Rough figures, taken from calculations and perturbed at random

A vacant gallium site neighboring substitutional hafnium on the indium site in InGaZnO4 [P2/m, #10] (ordered arrangement of the alloy atoms) was studied in approximate DFT-HSE06 (remark: Hf_In–v_Ga(+2) can rearrange into a lower defect; the host may rearrange around Hf_In–v_Ga(+2); the host may rearrange around Hf_In–v_Ga(+1); Hf_In–v_Ga can rearrange into a lower defect), where its double donor level (+2/+1) above E_v equals 0.18 eV. Substitutional aluminum on the tin site neighboring substitutional aluminum on the tin site in rutile SnO2 [P4_2/mnm, #136] was studied in approximate DFT-HSE06, where its acceptor level (0/-1) above E_v equals 0.78 eV. A vacant oxygen site neighboring substitutional lanthanum on the hafnium site in ferroelectric orthorhombic HfO2 was studied in approximate DFT-HSE06, where its transition level (-1/-3) above E_v equals 5.01 eV. Within approximate DFT-HSE06, a vacancy of Sc next to interstitial H in cubic Sc2O3 [Ia-3] is found to have a transition level (0/-2) above E_v of 1.55 eV. Substitutional fluorine on the oxygen site in ordered Hf0.5Zr0.5O2 [Pc, #7] (ordered arrangement of the alloy atoms) was studied in approximate DFT-HSE06, where its donor level (+1/0) above E_v equals 5.08 eV. Within approximate DFT-HSE06, Be on Al's site next to Ge on Al's site in wurtzite AlN [P63mc] is found to have a donor level (+1/0) above E_v of 0.53 eV. Within approximate DFT-HSE06, an interstitial cobalt atom neighboring zinc at a substitutional site in diamond cubic Si [Fd-3m, #227] is found to have a donor level (+1/0) above E_v of 0.49 eV. Within approximate DFT-HSE06, substitutional hafnium on the gallium site neighboring substitutional iron on the gallium site in monoclinic Ga2O3 is found to have a donor level (+1/0) above E_v of 2.82 eV.